At the ML-r2SCAN level, Y<sub>2</sub>CaSe<sub>4</sub> (Fd-3m) shows a hole Frohlich coupling of 2.35.